Surrogate-model predictions for possibly hypothetical materials

amorphous Si2Y2O7 on 4H-SiC / ML-r2SCAN with hybrid band edges (remark: a learned potential made the glass; this method failed a lab check) / conduction-edge offset (barrier for electrons): 1.59 eV
Zr8Pb16Ca9O25Se2S14 (I4/mmm, No. 139) / ML-r2SCAN meta-GGA / formation energy per atom: -2.25 eV atom⁻¹
PrCa (Pm-3m, No. 221), (221) face / ML-r2SCAN+rVV10 / electron work function: 2.95 eV
Rh2B3 (P6_3/mmc, No. 194) / ML-GGA-PBEsol / room-temperature resistivity: 11.3 micro-ohm cm